Estimates for ideal, clean interfaces

According to ML-r2SCAN+rVV10, a TaS3(10-1)/Pd20Te7(11-20) stack has a work of separation of 0.72 J/m². According to ML-r2SCAN+rVV10, a MnPd(001)/HfN(100) stack has a work of separation of 2.73 J/m². At the ML-r2SCAN+rVV10 level, P4/nmm LiOH(001) on R-3m RbErO2(0001) shows a work of separation of 0.16 J/m². According to ML-r2SCAN+rVV10, a Zr(0001) coating on graphite-structured C(0001) (remark: this method failed its lab check) has a work of separation of 1.19 J/m². According to ML-r2SCAN+rVV10, a Li(110)/KLaS2(0001) stack (remark: this method failed a lab check: work of separation) has a work of separation of 0.51 J/m². At the ML-r2SCAN+rVV10 level, a NiSb2(101)/RbIO3(11-20) stack (remark: this method failed a lab check: work of separation) shows a work of separation of 0.37 J/m². According to ML-r2SCAN+rVV10, Fm-3m HoTe(100) on Fddd InOF(011) (remark: this method failed a lab check: work of separation) has a work of separation of 1.79 J/m². At the ML-r2SCAN+rVV10 level, P6222 NbSi2(10-10) on Fm-3m CaF2(111) (remark: this method failed a lab check: work of separation) shows a work of separation of 0.84 J/m². According to ML-r2SCAN+rVV10, a Mo2B(211)/BaSnO3(100) stack (remark: this method failed a lab check: work of separation) has a work of separation of 2.54 J/m². According to ML-r2SCAN+rVV10, P42/mnm SnO2(110) on Pnma GaO2H(100) has a work of separation of 1.19 J/m². At the ML-r2SCAN+rVV10 level, a TaTe4(100)/Pd(110) stack shows a work of separation of 2.42 J/m². According to ML-r2SCAN+rVV10, an ErSb(100)/InGaP2(100) [zincblende (110)] stack (remark: this method failed a lab check: work of separation) has a work of separation of 0.8 J/m². According to ML-r2SCAN+rVV10, a Ni3Si(110)/Al(100) stack has a work of separation of 4.55 J/m². At the ML-r2SCAN+rVV10 level, a LiPd(0001)/CuAl(10-1) stack shows a work of separation of 3.2 J/m². At the ML-r2SCAN+rVV10 level, a Nb(110)/OsP2(101) stack (remark: this method failed a lab check: work of separation) shows a work of separation of 4.39 J/m². According to ML-r2SCAN+rVV10, a GdGaO3(001)/SrMnO3(110) stack has a work of separation of 2.68 J/m². At the ML-r2SCAN+rVV10 level, an YPt3(110)/AlInAs2(001) [zincblende (100)] stack (remark: this method failed a lab check: work of separation) shows a work of separation of 2.41 J/m². According to ML-r2SCAN+rVV10, an Ag(111) coating on Mo2N(001) (remark: this method has passed no lab check, and failed one on pairs that react) has a work of separation of 2.26 J/m². At the ML-r2SCAN+rVV10 level, a TiAl(101)/Ca3PN(110) stack (remark: this method failed a lab check: work of separation) shows a work of separation of 1.3 J/m². At the ML-r2SCAN+rVV10 level, a VNi3(001)/MoSe2(0001) stack (remark: this method failed a lab check: work of separation) shows a work of separation of 1.45 J/m². At the ML-r2SCAN+rVV10 level, P213 RhSi(100) on Fm-3m Ni(111) shows a work of separation of 3.65 J/m². At the ML-r2SCAN+rVV10 level, a PdSi(101)/BeS(100) stack (remark: this method failed a lab check: work of separation) shows a work of separation of 1.02 J/m². At the ML-r2SCAN+rVV10 level, Fm-3m Ag(111) on P213 PtAl(111) shows a work of separation of 2.37 J/m². At the ML-r2SCAN+rVV10 level, Fm-3m Pd(111) on R-3 CaSnO3(0001) (remark: this method failed a lab check: work of separation) shows a work of separation of 0.83 J/m². According to ML-r2SCAN+rVV10, Fm-3m Cu(111) on P6222 NbGe2(10-10) has a work of separation of 2.61 J/m². At the ML-r2SCAN+rVV10 level, Pnma HfSi(110) on I41md NbP(103) shows a work of separation of 2.68 J/m². According to ML-r2SCAN+rVV10, a CuAu(110)/Hf5Te4(110) stack has a work of separation of 1.64 J/m². At the ML-r2SCAN+rVV10 level, a NiCl2(0001)/ZrSiO4(100) stack shows a work of separation of 0.29 J/m². According to ML-r2SCAN+rVV10, a CaTi2O4(010)/NbB(010) stack has a work of separation of 3.73 J/m². At the ML-r2SCAN+rVV10 level, a CaGe2O5(10-1)/hexagonal GaN(11-20) stack shows a work of separation of 1.35 J/m². According to ML-r2SCAN+rVV10, a Cs(110)/BaCu2Se2(001) stack (remark: this method failed a lab check: work of separation) has a work of separation of 1.06 J/m². At the ML-r2SCAN+rVV10 level, a NiS(11-20)/BaSiO3(001) stack (remark: this method failed a lab check: work of separation) shows a work of separation of 0.55 J/m².